Within ML-HSE06, vanadium incorporated on the Sn sublattice in SnCaO<sub>3</sub> in Pnma, orthorhombic (remark: further charges may be stable) is found to have a donor level (+/0) above E<sub>v</sub> of 2.29 eV.
The P vacancy (V<sub>P</sub>) in Sr<sub>3</sub>P<sub>4</sub> in Fdd2, orthorhombic was studied in ML-HSE06 (remark: further charges may be stable), where its donor level (+/0) above E<sub>v</sub> equals 1.39 eV.